# Neural-network predictions for real and hypothetical materials

ML-DFT (r2SCAN) predicts that La3Y2Cu3Ag [P-4m2] has a shear modulus of 16.9 GPa.

ML-DFT (r2SCAN) gives SrY2F8 [Pnma] a mean electron effective mass of 1.11 m_e.

ML-r2SCAN+U gives HfSn2S2O12 [P3m1] a mean linear thermal expansion at 300 K of 2.4 ppm/K.

ML-r2SCAN with HSE06 band edges gives H vacancy in RbGaH4 [Pnma] (remark: further charges may be stable) a transition level above valence band (+1/0) of 3.86 eV.

ML-DFT (r2SCAN) predicts that a (100)-oriented surface of double perovskite La2CoIrO6 has a surface energy of 1.36 J/m2.

ML-DFT (r2SCAN) predicts that melt-quenched amorphous Mg51Co11C14N24 (at.%, mass density 2.696 g cm⁻³) (remark: a learned potential made the glass) has a static dielectric constant of 14.2.

ML-RPBE gives the (103) surface of ThMnGa [Imma] an adsorption energy of C by RPBE of 1.62 eV.

ML-r2SCAN+rVV10 gives Cmcm Ca3VN3(100) on Pm-3m TmTl(111) (remark: this method failed a lab check) a work of separation of 1.76 J/m².

ML-DFT (r2SCAN) predicts that Ba5Ga3H [I422] has a shear modulus of 10.7 GPa.

ML-r2SCAN+rVV10 gives Tl6Tc3NiHg2F24 [P-1] an estimated band gap of 1.51 eV.

ML-DFT (r2SCAN) predicts that Zr4Os8Si3B [Pm-3m] has a plasma frequency of 2.82 eV.

ML-DFT (r2SCAN) predicts that amorphous Nb41Si36Y23 oxynitride with 20% N (remark: a learned potential made the glass) has a static dielectric constant of 15.8.

ML-r2SCAN+rVV10 with HSE06 band edges predicts that Fm-3m RbI(100) on P4/nmm BiOF(001) has a valence offset (film less substrate) of 1.44 eV.

ML-r2SCAN+U gives a (100)-oriented surface of kononovite (NaMg(SO4)F) an ionization energy of 7.68 eV.

ML-hybrid DFT (HSE06) predicts that amorphous Sc89Mg6Y5 oxide (remark: a learned potential made the glass) has an estimated gap with tail states of 4.97 eV.

ML-r2SCAN+rVV10 gives RbBaGd3Te6 [R-3m] a hole mass of 0.60 m_e.

ML-DFT (r2SCAN) gives NaLaTlBS4 [R-3m] a mean electron effective mass of 1.29 m_e.

ML-HSE06 + spin-orbit coupling gives the InAs/AlAs0.125P0.375Sb0.5 heterojunction, strained to GaAs0.1875Sb0.8125 (110) (remark: this method failed a lab check) a hole barrier from the first layer into the second of 0.09 eV.

ML-DFT (r2SCAN) predicts that a (10-10)-oriented surface of Mg2ZnAs2 [P63/mmc] has an ionization energy of 4.26 eV.

ML-DFT (r2SCAN) predicts that a (11-20)-oriented surface of Al2S3 [P61] has a surface energy of 0.52 J/m2.

ML-DFT (r2SCAN) predicts that melt-quenched amorphous P2O5–MgO–B2O3 (56.3 mol% P2O5, 31.9 mol% MgO, 11.8 mol% B2O3) (remark: a learned potential made the glass) has a static dielectric constant of 4.86.

ML-DFT (r2SCAN) gives melt-quenched amorphous K2O–ZnO–Ta2O5 (34.3 mol% K2O, 60.1 mol% ZnO, 5.6 mol% Ta2O5) (remark: a learned potential made the glass) a static dielectric constant of 10.8.

ML-r2SCAN+U gives a neutral O vacancy in NaUSiO5 [C2/c] (O-rich) a formation energy of 5.25 eV.

ML-HSE06 + spin-orbit coupling predicts that the In0.8125Ga0.1875As0.5P0.5/In0.25Al0.75As0.25Sb0.75 heterojunction, strained to GaSb (001) (remark: this method failed a lab check) has a hole barrier from the first layer into the second of -0.23 eV.